# Learned estimates of DFT results for materials that may not exist (not first-principles results)

Task: estimate the ML-r2SCAN result for Li6TaVS8 (P-4m2, #115) (300 K).
Answer: percentage contribution of tunneling to thermal conductivity 9.8

Task: estimate the ML-r²SCAN+rVV10 result for Ag3RuCl6 (Pna2_1, #33) (300 K).
Answer: percentage contribution of tunneling to thermal conductivity 37.3

Q: What does ML-r2SCAN give for CdRuF6 (R-3, #148) (300 K)?
A: The percentage contribution of tunneling to thermal conductivity is 12.3.

Q: What does ML-r2SCAN give for Ba8Be4Ru3O18 (R-3c, #167) (300 K)?
A: The percentage contribution of tunneling to thermal conductivity is 18.0.

Task: estimate the ML-r²SCAN+rVV10 result for Sr2SnS4 (Pnma) (at 300 K).
Answer: percentage contribution of tunneling to thermal conductivity 6.6

Q: What does ML-r2SCAN give for Ca3Mg3Ga4N8 (C2/c, #15) (300 K)?
A: The percentage contribution of tunneling to thermal conductivity is 11.8.

Task: estimate the ML-r2SCAN result for NaLaGa4S8 (Fddd, #70) (300 K).
Answer: percentage contribution of tunneling to thermal conductivity 17.4

Q: What does ML-r²SCAN+rVV10 give for Gd4Ag2HgB2I8 (Cmmm) (at 300 K)?
A: The percentage contribution of tunneling to thermal conductivity is 17.0.

Q: What does ML-r2SCAN give for Ca3LaO3Cl3 (Pnma, #62) (300 K)?
A: The percentage contribution of tunneling to thermal conductivity is 35.8.

Task: estimate the ML-r²SCAN+rVV10 result for Mg5Ag10Sn5Te12Se8 (P6_3, #173) (300 K).
Answer: percentage contribution of tunneling to thermal conductivity 29.9

Q: What does ML-r²SCAN+rVV10 give for C5H10ClN3 (P2_1/c, #14) (300 K)?
A: The percentage contribution of tunneling to thermal conductivity is 25.7.

Q: What does ML-r2SCAN give for BaZn2CuO4 (P1, #1) (300 K)?
A: The percentage contribution of tunneling to thermal conductivity is 11.5.

Task: estimate the ML-r²SCAN+rVV10 result for CaAlAgI6 (Pnma, #62) (300 K).
Answer: percentage contribution of tunneling to thermal conductivity 35.4

Q: What does ML-r2SCAN give for Al20Te3C10Se2S5 (P4/mnc, #128) (300 K)?
A: The percentage contribution of tunneling to thermal conductivity is 1.8.

Task: estimate the ML-r²SCAN+rVV10 result for Rb2Mn2Ga6Te11 (I-42m, #121) (300 K).
Answer: percentage contribution of tunneling to thermal conductivity 12.1

Task: estimate the ML-r2SCAN result for Ag2GaBS4 (I-4) (at 300 K).
Answer: percentage contribution of tunneling to thermal conductivity 16.4

Task: estimate the ML-r²SCAN+rVV10 result for GeBi4S7 (P2_1/m, #11) (300 K).
Answer: percentage contribution of tunneling to thermal conductivity 29.8

Task: estimate the ML-r2SCAN result for Li5Al(PO4)2F2 (P-3, #147) (300 K).
Answer: percentage contribution of tunneling to thermal conductivity 15.6

Task: estimate the ML-r2SCAN result for CsZnF3 (P6_3/mmc, #194) (300 K).
Answer: percentage contribution of tunneling to thermal conductivity 14.3

Task: estimate the ML-r²SCAN+U result for Ba2CaSnMg2F14 (C2/c, #15) (300 K).
Answer: percentage contribution of tunneling to thermal conductivity 38.1

Q: What does ML-r2SCAN give for Lu2TiSnO7 (P1) (at 300 K)?
A: The percentage contribution of tunneling to thermal conductivity is 13.2.

Task: estimate the ML-r2SCAN result for Cd4Be3Si3O12Te (P-43n, #218) (300 K).
Answer: percentage contribution of tunneling to thermal conductivity 7.9

Q: What does ML-r²SCAN+rVV10 give for VSi31O64 (C2) (at 300 K)?
A: The percentage contribution of tunneling to thermal conductivity is 38.3.

Q: What does ML-r²SCAN+rVV10 give for ZnB2O3F2 (P31m) (at 300 K)?
A: The percentage contribution of tunneling to thermal conductivity is 3.4.